Estimates, from a fitted model

For each compound: ML-estimated formation enthalpy [eV/at.]; ML-estimated mean atomic volume [Å³]
AmAs: -1.46, 25.6
Th0.02Y2.98Fe5O12: -2.59, 11.86
Np3TiSb3Te3Se2: -1.04, 25.9
Hf3PuB7: -0.89, 10.99
Ge₃Pu₅: -0.70, 23.8
UO₄: -2.61, 16.34
K4NpO5: -2.39, 17.87
ThSb2S6: -0.87, 24.7